Surrogate-model predictions

ML-estimated r2SCAN gives interstitially diffusing Se carrying total charge 0 in fluorite CaF2 an energy barrier for diffusion (excluding formation) of 0.65 eV.

surrogate HSE06 gives scandium hopping via vacancies in GaSb (F-43m) (zinc-blende, on Ga's site, paired with a vacancy of Ga, charge +3) a migration enthalpy of 1.72 eV.